Task: estimate the ML-r2SCAN result for Mo$_{3}$Ga in contact with AlGaAs$_{2}$ (110).
Answer: interface energy 1.5 J/m^2

Q: What does ML-r2SCAN give for MgRh in contact with Ga$_{2}$AsSb (001)?
A: The interface energy is 0.0 J/m^2.

Q: What does ML-r2SCAN give for V3Rh on CdTe(001)?
A: The interface energy is 1.3 J/m^2.

Q: What does ML-r2SCAN give for CoAl in contact with BeTe (001)?
A: The interface energy is 1.4 J/m^2.

Q: What does ML-r2SCAN give for Nb$_{3}$In in contact with GaAs (100)?
A: The interface energy is 0.4 J/m^2.

Task: estimate the ML-r2SCAN result for Mo$_{3}$Ge in contact with AlGaN$_{2}$ (000-1).
Answer: interface energy 1.8 J/m^2

Q: What does ML-r2SCAN give for HfW$_{2}$ in contact with BeTe (001)?
A: The interface energy is 1.1 J/m^2.

Task: estimate the ML-r2SCAN result for AuSn in contact with H-terminated diamond (100).
Answer: interface energy 0.7 J/m^2

Q: What does ML-r2SCAN give for ScPd$_{2}$Ga in contact with AlGaAs$_{2}$ (001)?
A: The interface energy is 0.6 J/m^2.

Q: What does ML-r2SCAN give for Be$_{2}$Fe in contact with CdS (000-1)?
A: The interface energy is 0.9 J/m^2.

Task: estimate the ML-r2SCAN result for RuAl in contact with AlGaAs$_{2}$ (110).
Answer: interface energy 1.0 J/m^2

Task: estimate the ML-r2SCAN result for Au$_{5}$Sn in contact with ZnSe (110).
Answer: interface energy 0.5 J/m^2

Q: What does ML-r2SCAN give for VPd$_{2}$ in contact with diamond (111)?
A: The interface energy is 3.4 J/m^2.

Task: estimate the ML-r2SCAN result for CoZn13 on GaP(110).
Answer: interface energy 0.9 J/m^2

Task: estimate the ML-r2SCAN result for Mo$_{3}$Si in contact with β-Ga$_{2}$O$_{3}$ (001).
Answer: interface energy 1.6 J/m^2

Task: estimate the ML-r2SCAN result for Mg in contact with CdSe (10-10).
Answer: interface energy -1.2 J/m^2

Task: estimate the ML-r2SCAN result for Zr$_{2}$Ag in contact with 4H-SiC (000-1).
Answer: interface energy 1.0 J/m^2

Q: What does ML-r2SCAN give for ZrOs on BeTe(110)?
A: The interface energy is 0.7 J/m^2.

Task: estimate the ML-r2SCAN result for ZrMo$_{2}$ in contact with CdS (000-1).
Answer: interface energy -0.5 J/m^2

Task: estimate the ML-r2SCAN result for LaRh$_{3}$ in contact with BAs (001).
Answer: interface energy -0.2 J/m^2

Task: estimate the ML-r2SCAN result for HfMo2 on ZnS(001).
Answer: interface energy 0.3 J/m^2

Q: What does ML-r2SCAN give for TaRh$_{3}$ in contact with BP (001)?
A: The interface energy is 1.3 J/m^2.

Task: estimate the ML-r2SCAN result for Au$_{3}$Cu in contact with ZnS (110).
Answer: interface energy 1.0 J/m^2

Task: estimate the ML-r2SCAN result for LaH$_{2}$ in contact with O-terminated diamond (100).
Answer: interface energy -5.5 J/m^2

Task: estimate the ML-r2SCAN result for ZrB$_{12}$ in contact with Si (100).
Answer: interface energy 1.4 J/m^2

Task: estimate the ML-r2SCAN result for Ru in contact with 3C-SiC (100).
Answer: interface energy 1.9 J/m^2

Task: estimate the ML-r2SCAN result for ZrRh$_{3}$ in contact with CdSe (000-1).
Answer: interface energy 0.3 J/m^2

Task: estimate the ML-r2SCAN result for EuSi$_{2}$ in contact with AlN (0001).
Answer: interface energy 1.6 J/m^2

Task: estimate the ML-r2SCAN result for Sn in contact with AlP (001).
Answer: interface energy 0.7 J/m^2

Task: estimate the ML-r2SCAN result for VIr3 on H-terminated diamond(111).
Answer: interface energy 1.7 J/m^2

Q: What does ML-r2SCAN give for LaRh2 on Ge(111)?
A: The interface energy is -0.4 J/m^2.

Q: What does ML-r2SCAN give for Hf$_{2}$Ni in contact with CdTe (001)?
A: The interface energy is 0.3 J/m^2.